Crystal, Space group, Method, Result
ScCu₃, "Pm3̄m, No. 221", ML-r2SCAN, phonon free energy at 298 K -24 meV/atom
Eu3InO, Pm-3m, ML-r2SCAN+rVV10, N(E_F) 1.10 per eV per atom